Estimated by a model fitted to DFT

## 2H-WSe2 [P63/mmc], complex of a Mo atom occupying a W site and an extra, interstitial Ni atom
ML-HSE06 results
remark: shallow levels aren't counted
thermodynamic charge transition level (+1/0) from the valence band: 0.79 eV

## bixbyite In2O3, Sn-on-In substitution as a nearest neighbour of C at a site normally held by In
ML-predicted HSE06 results
pair binding energy (C_In(+2) + Sn_In(+1) → C_In–Sn_In(+3)): -0.26 eV

## tetragonal SrTiO3, Cl interstitial as a nearest neighbour of an extra Li atom between lattice sites
ML-predicted HSE06 results
neutral-state association energy: 0.96 eV

## monoclinic HfO2, nearest-neighbour pair of an empty Hf lattice site and La substituting for Hf
surrogate HSE06 results
remark: shallow levels aren't counted
E(0/-1) − E_VBM: 1.12 eV

## zinc-blende CdTe [F-43m], Re at a site normally held by Cd in the first coordination shell of Mg substituting for Cd
estimated HSE06 results
pair binding energy for a Fermi level at the valence band's top: 0.09 eV

## orthorhombic Si2N2O, Hf substituting for Si with the Nb_Si substitutional defect as its nearest neighbour
ML-predicted HSE06 results
binding energy when E_F lies at the valence band's top: 0.27 eV

## β-Ga2O3, W-on-Ga substitution directly beside the Mn-on-Ga substitution
surrogate HSE06 results
defect-pair binding energy for Mn_Ga(0) + W_Ga(+2) → Mn_Ga–W_Ga(+2): 0.39 eV

## rutile SnO2 [P42/mnm], Zn on Sn's site next to interstitial vanadium (V, which isn't a vacancy)
ML-HSE results
E_bind (Fermi energy at the valence band edge, positive means attraction): 1.33 eV